Wherever a method is named below, the value is a machine-learned estimate of what it would give, not a calculation or measurement. Some random noise has been added.

Question: For Au(111)/Y2SiO5(-111) with 7.9e14 O atoms per square centimetre between film and substrate (remark: not checked against measurements), what is the work of separation (relaxed separated slabs minus the joined interface, per unit area, with the impurity on its preferred side) in surrogate r2SCAN meta-GGA? Answer: 0.7 J/m².
The surrogate r2SCAN meta-GGA result for the bulk-to-interface segregation energy of an interface between TaB2 and Si(110) containing an extra Au atom between lattice sites (remark: an idealized interface) is about -3.2 eV.
Density functional theory with surrogate r2SCAN meta-GGA puts the interfacial work of separation for In(101) on SrO(001) with 4.2 atoms/nm² of Al trapped beneath the film (remark: not checked against measurements) at 1.0 J/m².
The relaxed work of adhesion that surrogate r2SCAN+rVV10 assigns to a film of Mo(110) on tetragonal zirconia-structured ZrO2(101) with F at 1/2 monolayer coverage at the interface (remark: this method failed a lab check: a work of adhesion's change between two substrates) is 1.7 J/m².
Estimated binding energy (positive if they attract) (between neutral defects) for a nickel–arsenic defect pair (Ni_{Si}–As_{Ge}) in zinc-blende SiGe (ordered alloy) (surrogate HSE06 hybrid DFT): about 2.12 eV.
Our surrogate HSE06 hybrid DFT estimate of the binding energy (positive if they attract) (between neutral defects) for Cuᵢ–La_{Si} in zinc-blende Si₀.₅Ge₀.₅ (compositionally ordered alloy) is 1.7 eV.
The entry for S_O–Sb_Mg in MgO (Fm-3m) records the surrogate HSE06 hybrid DFT Eb (neutral defects, positive means attraction) as 0.08 eV.
Surrogate r2SCAN meta-GGA predicts the relaxed separation work (lower of the values for leaving the impurity on the film or on the substrate) for the Ir(111)/V-terminated VB2(0001) interface with 1.3e15 atoms/cm² of Zr (remark: not checked against measurements) to be 4.3 J/m².
Using surrogate r2SCAN meta-GGA, we find that the dopant segregation energy for the Sc5Si3 (Mn5Si3 type)/Si(111) interface with the Al interstitial (remark: an idealized interface) is -2.47 eV.
For an interstitial Mo atom trapped by a vacant site bordered by two Zn in substitutional positions in diamond-cubic germanium (Fd-3m), surrogate HSE06 hybrid DFT gives the interstitial trapping energy (energy before capture minus energy after, neutral charge states throughout) as 2.4 eV.
Method: surrogate HSE06 hybrid DFT; property: binding energy (positive if they attract) (between neutral defects); structure: a single vacancy complexed with a fluorine interstitial defect in cubic diamond (C); value: 9.3 eV.
What does surrogate HSE06 hybrid DFT give for the pair binding energy (positive if bound) for neutral pair from neutral constituents of a complex of a Na interstitial defect and a Ti interstitial defect (Na_i–Ti_i) in zinc-blende CdTe? 0.75 eV.
The surrogate HSE06 hybrid DFT number for the binding energy of the complex (neutral pair from neutral constituents, > 0 is attractive) of Al on Si's site next to interstitial Ta in zinc-blende SiGe (F-43m, an ordered alloy) is about 1.3 eV.
Within surrogate HSE06 hybrid DFT, the binding energy Eb for neutral pair from neutral constituents (energy cost of separating the pair) for Y on Hf's site next to interstitial C in monoclinic HfO2 (P21/c) comes to 2.25 eV.
Estimated relaxed interfacial work of separation for the CuPd(110)/WO3(010) boundary decorated with 11.7 S atoms per square nanometre (remark: this method failed a lab check: a work of adhesion's change between two substrates) (surrogate r2SCAN+rVV10): 0.2 J/m².
Surrogate HSE06 hybrid DFT | a Cr–Pt defect pair (Cr$_{Zr}$–Pt$_{Zr}$) in monoclinic zirconia | binding energy (positive if they attract) (between neutral defects) | 0.8 eV
For Al2Mg2O5 on Si(001) with the Al interstitial at the interface (remark: an idealized interface; a learned potential made the glass), surrogate r2SCAN meta-GGA gives the energy of segregation (dopant at the optimal interface site minus dopant in the semiconductor) as -2.4 eV.
